Learned estimates of DFT results for possibly hypothetical materials (not calculations)

We ran ML-r²SCAN and HSE06 on Ba5Cu4Ge2S11 [No. 46] and found that its static permittivity is 11.4.

When Ca2MnSi2O7 [No. 2] is calculated with ML-r²SCAN+U and HSE06, the static permittivity is 10.0.

When ordered Cd0.5Zn0.5GeP2 [No. 82] is calculated with ML-r²SCANh, the static permittivity is 11.9.

When YNbO3 [No. 185] is calculated with ML-r²SCAN+U and HSE06, the static permittivity is 13.5.

We ran ML-r²SCAN+U, with HSE06's ε∞ on SrFeAsO5 [No. 55] and found that its static permittivity is 12.7.

When MgGaAlTe3Se [No. 1] is calculated with ML-r²SCAN and r²SCAN+rVV10, the static permittivity is 9.2.

We ran ML-DFT-r2SCAN on SbO2F [P21/c] and found that its static permittivity is 9.4.

We ran ML-r²SCAN+U and HSE06 on MnTi(BO3)2 [No. 148] and found that its static permittivity is 15.1.

We ran ML-r²SCAN+rVV10, with HSE06's ε∞ on Mg4MnSe5 [No. 82] and found that its static permittivity is 6.7.

We ran ML-DFT-HSE06 on MgAlSbSe [Pmn21] and found that its static permittivity is 9.0.

We ran ML-r²SCAN+U and HSE06 on LiV8O12 [No. 9] and found that its static permittivity is 16.6.

We ran ML-r²SCAN+rVV10 on Cs5AgI4 [No. 83] and found that its static permittivity is 6.28.

When Na4OCl2 [No. 139] is calculated with ML-r²SCAN and r²SCAN+rVV10, the static permittivity is 8.1.

We ran ML-r²SCAN+U and HSE06 on monoclinic Sr2CdWO6 and found that its static permittivity is 22.6.

When Ge2TeS6 [No. 5] is calculated with ML-r²SCAN and r²SCAN+rVV10, the static permittivity is 13.3.

When KNa2MgBrCl4 [No. 221] is calculated with ML-r²SCANh, the static permittivity is 9.2.

When BaMgCuF6 [No. 163] is calculated with ML-r²SCAN+U and HSE06, the static permittivity is 7.3.

We ran ML-r²SCAN+rVV10 and HSE06 on C14H14Cl2CuN2O [P21] and found that its static permittivity is 4.00.

We ran ML-r²SCAN and HSE06 on Cs2SiTe3 [No. 12] and found that its static permittivity is 7.3.

We ran ML-DFT-r2SCAN on BaVO2(NO4) [No. 14] and found that its static permittivity is 9.8.

When Tb2Mn3InF15 [No. 8] is calculated with ML-r²SCAN+U and HSE06, the static permittivity is 8.5.

We ran ML-DFT-r2SCAN on HoNbO4 [No. 88] and found that its static permittivity is 19.2.

When Sr2As6O11 [P1] is calculated with ML-DFT-r2SCAN, the static permittivity is 11.0.

We ran ML-r²SCANh on Cd3O4 [No. 135] and found that its static permittivity is 11.0.